{"compound": "ZnTe(110) contacted by Pd₇Se₂(101̄)", "method": "ML-r2SCAN+rVV10 with HSE06 band edges", "remark": "this method failed a lab check", "electron barrier height [eV]": 1.30}
{"compound": "Sc₆Tc₃Ni₁₃Si₇", "space_group": "R3m, No. 160", "method": "ML-r2SCAN, from the Fermi surface", "mean plasma frequency [eV]": 1.47}
{"compound": "GeSn (6.25% Sn)/SiGe (96.875% Ge) heterostructure grown on Si₀.₆₈₇₅Ge₀.₃₁₂₅(001)", "method": "ML-HSE06 + SOC", "remark": "this method failed a lab check", "barrier height for holes going from Ge₀.₉₃₇₅Sn₀.₀₆₂₅ to Si₀.₀₃₁₂₅Ge₀.₉₆₈₇₅ [eV]": 0.17}
{"compound": "Ba₂Y₂O₅", "space_group": "C2/m, No. 12", "system": "fluorine-for-oxygen substitution", "method": "ML-r2SCAN with HSE06 band edges", "remark": "further charges may be stable", "trap level E_t − E_v (+/0) [eV]": 4.35}
{"compound": "MgTh₃Sb₄", "space_group": "R3̄m, No. 166", "method": "ML-r2SCAN+rVV10", "formation energy per atom [eV per atom]": -0.96}
{"compound": "Pd₂Sn", "space_group": "P6̄2m, No. 189", "method": "ML-r2SCAN, quasi-harmonic to first order", "direction-averaged linear expansion coefficient α_L(300 K) computed with the r2SCAN functional [ppm/°C]": 15.2}
{"compound": "(1 3 1)-oriented YNiIn₃ surface", "space_group": "Cmmm, No. 65", "method": "ML-r²SCAN", "r²SCAN adsorption energy of CO [eV]": -1.95}
{"compound": "AlN", "space_group": "Fm-3m", "system": "Al migration by the vacancy mechanism, charge: 3, path: the easiest", "method": "ML-r2SCAN on a learned potential's paths", "migration energy barrier [eV]": 2.90}
{"compound": "Sc₂RhMn", "space_group": "Pmn2₁, No. 31", "method": "ML-r²SCAN", "ħω_p [eV]": 2.23}
{"compound": "KBa₃SbO₆", "space_group": "R3̄c, No. 167", "method": "ML-HSE", "high-frequency relative permittivity": 3.48}
{"compound": "amorphous Ta55B30Ti15 oxide", "method": "ML-r2SCAN with HSE06's shift", "remark": "a learned potential made the glass; this method failed a lab check", "estimated optical band gap E_g from the Tauc plot [eV]": 4.52}
{"compound": "monolayer MoSSe (S side down)/Pb(100) interface", "method": "ML-r2SCAN+rVV10", "work of adhesion W_adh for rigid separation [J m-2]": 0.42}
{"compound": "CaO(100) covered by CaTiO₃(001)", "method": "ML-r2SCAN+rVV10", "remark": "this method failed a lab check", "W_sep [J m-2]": 0.77}
{"compound": "LiHg(NO₃)F₂", "space_group": "P6₃/mmc, No. 194", "method": "ML-r2SCAN+rVV10", "electron effective mass [mₑ]": 0.91}
{"compound": "Na6Sr4TaSbO12", "space_group": "F222", "system": "(001) surface, from the bulk band edges", "method": "ML-r²SCAN", "valence band maximum below the vacuum level [eV]": 3.84}
{"compound": "cubic C(110) covered by NbB₂(101̄1), coincidence cell 2", "method": "ML-r2SCAN+rVV10", "remark": "this method failed a lab check", "W_sep [J m-2]": 3.80}
{"compound": "Cs4NpTi2O9", "space_group": "P2/m", "method": "ML-r²SCAN", "high-frequency dielectric constant ε_∞ (r2SCAN)": 3.38}
{"compound": "(1 0 0)-oriented CaRh₂O₄ surface", "space_group": "P2₁/c, No. 14", "system": "from the bulk band edges", "method": "ML-r²SCAN", "valence band maximum below the vacuum level [eV]": 3.03}
{"compound": "KRbS4O6", "space_group": "P-1", "system": "S vacancy", "method": "ML-r2SCAN with HSE06 band edges", "remark": "further charges may be stable", "trap level E_t − E_v (0/-) [eV]": 3.42}
{"compound": "SrLaPd₈B₂", "space_group": "P6/mmm, No. 191", "method": "ML-r²SCAN", "ħω_p [eV]": 3.59}
{"compound": "GaPSe2O8", "space_group": "P21/c", "method": "ML-r2SCAN+U+rVV10", "formation energy per atom [eV per atom]": -1.57}
{"compound": "Ca₂CoF₇", "space_group": "Pnma, No. 62", "method": "ML-r2SCAN+U and HSE06", "static k value": 7.6}
{"compound": "YRuInAl₃", "space_group": "I4/mmm, No. 139", "method": "ML-r2SCAN+rVV10", "estimated band gap E_g [eV]": 0.00}
{"compound": "ZrAs on InGaAs2(110)", "method": "ML-r²SCAN", "interfacial energy [J m-2]": 0.79}